Surrogate-model predictions

| Formula | Method | Remark | Result |
|---|---|---|---|
| hexagonal BaAg5(0001) grown on cubic Si(111) | ML-predicted r2SCAN+rVV10 | this method failed a lab check: work of separation | work of interfacial separation 2.21 J/m2 |
| cubic MgAg(110) grown on TaN(10-11) (P-62m) | ML-predicted r2SCAN+rVV10 | - | work of interfacial separation 2.18 J/m2 |
| orthorhombic PtSi(101) grown on cubic Na2S(111) | ML-predicted r2SCAN+rVV10 | this method failed a lab check: work of separation | work of interfacial separation 0.66 J/m2 |
| trigonal Ni2In3(0001) grown on orthorhombic PtGe2(110) | ML-predicted r2SCAN+rVV10 | - | work of interfacial separation 1.79 J/m2 |
| hexagonal TaSi2(0001) grown on cubic GaSb(111)A | ML-predicted r2SCAN+rVV10 | this method failed a lab check: work of separation | work of interfacial separation 1.56 J/m2 |
| fcc Al(110) grown on hexagonal ScB2(10-11) | ML-predicted r2SCAN+rVV10 | - | work of interfacial separation 2.6 J/m2 |
| hexagonal Tc(0001) grown on hexagonal PtSb(10-10) | ML-predicted r2SCAN+rVV10 | - | work of interfacial separation 2.37 J/m2 |
| cubic DyH2(111) grown on tetragonal PdS(101) | ML-predicted r2SCAN+rVV10 | this method failed a lab check: work of separation | work of interfacial separation 2.11 J/m2 |
| cubic Sc3InN(111) grown on orthorhombic Cu3Sn(100) | ML-predicted r2SCAN+rVV10 | - | work of interfacial separation 2.61 J/m2 |
| hexagonal Ti2AlC(0001) grown on rhombohedral NaTmS2(0001) | ML-predicted r2SCAN+rVV10 | this method failed a lab check: work of separation | work of interfacial separation 1.45 J/m2 |
| trigonal Ta2C(10-10) grown on cubic ZrN(100) | ML-predicted r2SCAN+rVV10 | - | work of interfacial separation 3.71 J/m2 |
| P63/mmc Ti2AlN(10-10) on Pm-3m SrMnO3(110) | ML-predicted r2SCAN+rVV10 | this method failed a lab check: work of separation | work of interfacial separation 2.38 J/m2 |
| rhombohedral Ni3Se2(01-12) grown on cubic Ni3Ge(110) | ML-predicted r2SCAN+rVV10 | - | work of interfacial separation 2.42 J/m2 |
| rutile IrO2(110) grown on hexagonal BeO(11-20) | ML-predicted r2SCAN+rVV10 | this method failed a lab check: work of separation | work of interfacial separation 0.91 J/m2 |
| Ti(0001)/YPO4(100) | ML-predicted r2SCAN+rVV10 | this method failed a lab check: a work of adhesion's change between two substrates | work of separation (WoS) 1.59 J/m2 |
| K(110) on WB(112) (α-MoB structure) | ML-predicted r2SCAN+rVV10 | this method has passed no lab check, and failed one on pairs that react | work of separation (WoS) 1.22 J/m2 |